Learned estimates of DFT results for real and hypothetical materials (not calculations):

## Ca2FeCoSi8O20 [No. 130]
ML-r2SCAN+U+rVV10 and HSE06 results
optical dielectric constant: 2.59

## BaO2 [I4/mmm], (001) surface
ML-r2SCAN+U+rVV10 results
valence band maximum below the vacuum level: 4.85 eV

## Li6Zr7Al26Zn9Cu7 [No. 10]
ML-r2SCAN meta-GGA results
compression modulus: 101 GPa

## Na4PdP2S8 [P-1]
ML-r2SCAN meta-GGA results
me*: 2.9 mₑ

## crystalline IrHf/a-Al2O3
ML-r2SCAN meta-GGA results
remark: a learned potential made the glass
unrelaxed interfacial separation energy per unit area: 3.78 J/m2

## amorphous zinc germanium tungsten oxide (Ge/(Zn+Ge+W) = 0.19, W/(Zn+Ge+W) = 0.16)
ML-r2SCAN+rVV10 results
remark: a learned potential made the glass
mass density (ρ): 5.67 g/cm^3

## interface of Ga0.0625In0.9375As with GaSb0.9375As0.0625 (substrate: InP(001))
ML-HSE06+SOC results
remark: this method failed a lab check
conduction band discontinuity ΔEc (positive if higher in GaAs0.0625Sb0.9375): 1.00 eV

## IrNa intermetallic [No. 166]
ML-r2SCAN meta-GGA results
compression modulus: 71 GPa